Crystal & Space group & System & Theory & Remark & Result \\
\hline
amorphous Ba2P2O7 on monolayer WS2 & - & - & ML-r2SCAN with hybrid band edges & a learned potential made the glass; this method failed a lab check & conduction band discontinuity ΔEc (positive if higher in the insulator) 3.38 eV \\
Sr4Ca4Ti3Ge5O24 & P1, #1 & - & ML-r²SCAN & - & optical dielectric constant 4.18 \\
AgCu2AsS4 & Pmn2_1, #31 & Ag_i center, defect formation energy minimized over growth conditions & ML-r2SCAN with HSE06 band edges & further charges may be stable & formation energy ΔEf with the Fermi level at the center of the bandgap 1.37 eV \\
BaSr2AlO4F & I4/mcm, #140 & Er_Al center & ML-HSE06 & further charges may be stable; 4f levels left out & donor level (+1/0) above Ev 0.65 eV \\
Y6Ge7WO26 & P6_322, #182 & Ge_Y + Y_Ge antisite pair, charge: 0 & ML-r²SCAN & - & E_f (close antisite pair) 2.96 eV \\
In0.5Al0.3125Ga0.1875As/In0.1875Al0.8125As on InP(001) & - & - & ML-HSE06 + spin-orbit coupling & this method failed a lab check & conduction band discontinuity ΔEc (positive if higher in the second layer) 0.46 eV \\
Ta2Cr2Co3NiSb4 & C2, #5 & - & ML-r²SCAN & - & estimated bandgap energy 0.00 eV \\
(10-1) SrNaSbOSe2 surface & P2_1/m, #11 & from the bulk band edges & ML-HSE06 & - & ionization energy 4.89 eV \\
SrPd2Cu2 & I4/mmm & neutral Cu vacancy, Cu-rich & ML-r²SCAN & - & defect formation enthalpy ΔHf 0.54 eV \\
Si(001) covered by Sc5Si3, with segregated Zn & - & - & ML-r²SCAN & - & interface energy E_int 0.72 J/m² \\
Pd3S(001) [Cmcm] on top of Cu(110) [Fm-3m], coincidence cell 4 & - & - & ML-r2SCAN+rVV10 & this method failed a lab check & W_sep 2.98 J/m² \\
SrCa3Ge2 & Amm2 & - & ML-HSE06 & - & estimated bandgap energy 0.59 eV \\
W9C & Immm & - & ML-r²SCAN & - & ΔEf 0.05 eV atom⁻¹ \\
SiO2/HfO2 (amorphous, oxide dipole layer with Ge/Zr = 75/25) & - & - & ML-r²SCAN & a learned potential made the glass; this method failed a lab check; the HfO2 is largely crystalline & Vth change -0.076 V \\
AlP(110) covered by ScNi2Ga & - & - & ML-r2SCAN with HSE06 band edges & this method failed a lab check & n-SBH 0.48 eV \\
NaNb0.75Ta0.25O3/BaTi0.25Hf0.75O3 heterojunction, strained to PrScO3 (001) & - & - & an ML model of a dielectric-dependent hybrid + spin-orbit coupling & this method failed a lab check & conduction band discontinuity ΔEc (positive if higher in the second layer) 0.97 eV \\